Values estimated by a neural network (not first-principles results):

* stack of two BiSe2O5(OH) monolayers: ML-r2SCAN+rVV10 (remark: this method failed a lab check) work of separation 0.300 J/m²
* Y4MgPd5 (P4/mmm), (113) surface: ML-DFT-r2SCAN surface energy 1.22 J/m²
* monoclinic AlAg2Ni (P2/m): ML-DFT-r2SCAN resistivity at 300 K 6.5 μΩ cm
* monoclinic Mn2VTiAs4 (P2/m): ML-DFT-HSE06 predicted band gap 0.00 eV
* monoclinic BaScO5N (Cm): ML-r2SCANh electronic permittivity 3.02
* hexagonal Tl4Os7CePr22 (P63mc): ML-DFT-r2SCAN energy of formation -0.24 eV per atom
* TiNi2Ga on GaN(10-10): ML-r2SCAN with HSE06 band edges (remark: this method failed a lab check) electron barrier 0.74 eV
* tetragonal LaCsF4 (I41/amd): ML-DFT-r2SCAN shear modulus 21.6 GPa
* Ca3Al3Zn2Ga6 (C2): ML-r2SCAN+rVV10 energy of formation -0.38 eV per atom
* tetragonal AgRh2Zr2 (P4/mbm): ML-DFT-r2SCAN plasma frequency 3.75 eV
* KLi4Cu3F12 (I-4m2): ML-DFT-r2SCAN shear modulus 32.6 GPa
* Ga solute in Ru at 500 K: ML-DFT-r2SCAN free energy of segregation to grain boundaries -0.53 eV
* BePd in contact with AlGaN2(000-1): ML-DFT-r2SCAN interface energy 0.67 J/m²
* amorphous antimony-sulfur (54 at.% Sb and 46 at.% S): ML-DFT-r2SCAN (remark: a learned potential made the glass) static dielectric constant 25.3
* triclinic N15H10ClFSi2S (P-1): ML-r2SCAN+rVV10 mean electron mass 8.0 electron masses
* orthorhombic Ni6Fe5Mn (Imm2): ML-DFT-r2SCAN plasma frequency 5.95 eV
* amorphous Si25La40Te35: ML-DFT-r2SCAN (remark: a learned potential made the glass) static dielectric constant 22.5
* hexagonal Mn4CAs3 (P63/mmc): ML-DFT-r2SCAN shear modulus 62 GPa
* Co(0001)/SiO2(101) (α-cristobalite type): ML-r2SCAN+rVV10 with HSE06 band edges electron barrier 3.91 eV
* amorphous Zr oxynitride with 70% N: ML-r2SCAN+rVV10 (remark: a learned potential made the glass) Young's modulus 154 GPa
* In0.9375Ga0.0625P0.5Sb0.5/AlxGa1−xSb (x = 0.75) heterojunction (substrate: InAs(001)): ML-HSE06+SOC (remark: this method failed a lab check) electron barrier from the first layer into the second 0.85 eV
* (0001) trigonal Ga2Mg2Se5 surface (P-3m1): ML-r2SCAN+rVV10 ionization potential 5.29 eV
* orthorhombic AlIrTm (Pnma): ML-DFT-r2SCAN bulk modulus 138 GPa
* 1L BiOCl on a HfSiS electrode: ML-r2SCAN+rVV10 unrelaxed work of separation 0.23 J/m²
* amorphous Si24.3Zr9O66.7: ML-r2SCAN+rVV10 (remark: a learned potential made the glass) density 2.95 g/cm³
* tetragonal MoNi8 (I4/mmm): ML-DFT-r2SCAN shear modulus 100 GPa
* monoclinic SnNa2Te2Se (P2/m): ML-r2SCAN+rVV10, without spin-orbit coupling, over all directions mean electron mass 0.38 electron masses
* PdCu in contact with Ge(100): ML-r2SCAN with HSE06 band edges (remark: this method failed a lab check) electron barrier 0.59 eV
* 1L ZrS2 on an Ag(111) electrode: ML-r2SCAN+rVV10 unrelaxed work of separation 0.85 J/m²
* ZrRu2 in contact with InGaAs2(001): ML-DFT-r2SCAN interface energy 0.32 J/m²
* (010) monoclinic HfBaRb2O4 surface (P2/c), from the bulk band edges: ML-DFT-HSE06 ionization potential 3.62 eV
* orthorhombic Au5OsCd2Rb8O10 (Fddd): ML-DFT-r2SCAN mean lattice thermal conductivity with one isotope of each element at 300 K by the Boltzmann equation in r2SCAN 0.77 W/(m K)